Values estimated by a neural network for known or invented materials.

Q: What does ML-r²SCAN give for CsLa6Si9Ge2Rh5 [Cmcm]?
A: The absorption cross section per unit volume of a small sphere in water from 400 to 700 nm is 16 μm²/μm³.

Task: estimate the ML-r²SCAN result for TmNiGa4 [Cmcm].
Answer: absorption cross section per unit volume of a small sphere in water from 400 to 700 nm 11 μm²/μm³